According to ML-r²SCAN, a-ZrO2 with a Ba3Rh overlayer (remark: a learned potential made the glass; this method failed a lab check) has an effective work function of 3.53 eV. According to ML-r²SCAN, a-HfSiO4 with a crystalline PdRe overlayer (remark: a learned potential made the glass; this method failed a lab check) has an effective work function of 4.84 eV. According to ML-r²SCAN, a-Al2O3 with a crystalline Ta3HfN4 overlayer (remark: a learned potential made the glass; this method failed a lab check) has an effective work function of 4.72 eV. According to ML-r²SCAN, ScBa on amorphous HfO2 (remark: a learned potential made the glass; this method failed a lab check) has an effective work function of 3.23 eV.